Approximate values from a learned model for real and hypothetical materials (not simulated directly):

formula; space group; theory; remark; result
amorphous Nb51Si49 oxynitride with 47% N; -; ML-r2SCAN+rVV10; a learned potential made the glass; ρ 4.14 g/cm3
Ca5Ag4; C2/m, monoclinic; ML-PBEsol+SOC; -; electrical resistivity at 300 K 19.1 μΩ·cm
K3Y3S2O12; R-3m, rhombohedral; ML-r²SCAN; -; clamped-ion permittivity ε_∞ computed with the r2SCAN functional 2.95
TaW2(116) surface; I4/mmm, tetragonal; ML-r²SCAN; -; surface energy 3.64 J/m²
Si0.46875Ge0.53125–Si0.25Ge0.75 heterointerface, strained to Ge (001); -; ML-HSE06+SOC; this method failed a lab check; valence band step from Si0.25Ge0.75 to Si0.46875Ge0.53125 -0.12 eV
glassy Hf-Zr-La-Mg-O-N (cation ratio Hf:Zr:La:Mg = 42:32:14:12, N/(N+O) = 0.27); -; ML-r2SCAN+rVV10; a learned potential made the glass; ρ 7.26 g/cm3
Cs2MnO2(110) surface; Ibam, orthorhombic; ML-r²SCAN; -; E_vac − E_VBM 1.21 eV
Ca3CuNi2(PO4)4; C2/c; ML-r2SCAN+U; -; formation energy -2.60 eV per atom
Sr2CaNd3Ga3O12; P4/nmm, tetragonal; ML-HSE; 4f levels left out; predicted electronic band gap 4.62 eV
amorphous B55C35H10 at 2.696 g/cm³; -; ML-r2SCAN+rVV10; a learned potential made the glass; E 441 GPa
Cr3Si on 6H-SiC(000-1); -; ML-r²SCAN; -; interfacial energy 2.78 J/m²
Ba2SrCa3As4O16; P3m1, trigonal; ML-r²SCAN; -; predicted electronic band gap 4.59 eV
Ga2AsP(001) with a TiH2 overlayer; -; ML-r²SCAN; -; interfacial energy 0.82 J/m²
W3Ti2; P4/mmm, tetragonal; ML-r²SCAN; -; formation energy -0.03 eV per atom
Au2Zn7; P-3m1, trigonal; ML-r²SCAN; -; modulus of rigidity 26.0 GPa
glassy Ge–As–S (25 at.% Ge, 38 at.% As and 37 at.% S); -; an ML model of a learned potential; -; ρ 3.63 g/cm3